{"formula": "hexagonal BaAgP(11-20)/cubic C(111) stack", "xc": "ML-r2SCAN+rVV10", "interface dipole [eV]": -2.87}